Estimates, from a fitted model

ML-estimated fundamental gap [electron volts]:
La<sub>2</sub>VScO<sub>6</sub> [Pnma], 1.58
Ba3Pr2(PS4)4, 3.37
SnB<sub>2</sub>O<sub>3</sub>Cl<sub>2</sub>, 4.10
Hg<sub>3</sub>In<sub>2</sub>(SeCl<sub>4</sub>)<sub>2</sub>, 3.26
LuV2BiO8, 2.59
Na0.09K0.91AsSe2, 1.89
Al2MnMgO6 [P21/c], 2.71
Sr3P2S7.95N0.05, 3.33
Zr<sub>0.8</sub>Yb<sub>0.2</sub>O<sub>1.9009</sub>, 3.81
Er<sub>0.9</sub>In<sub>0.1</sub>FeO<sub>3</sub>, 2.11
Zr<sub>0.8</sub>P<sub>0.2</sub>SiTe<sub>4</sub>, 0.78
Li<sub>2</sub>ZrWO<sub>6</sub>, 3.87
VP<sub>2</sub>O<sub>10</sub>, 2.40
Ce<sub>3</sub>Tm<sub>3</sub>P<sub>4</sub>S<sub>19</sub>, 2.41
SnS<sub>0.94</sub>Se<sub>0.06</sub>, 1.10
Al0.2La0.8N, 1.91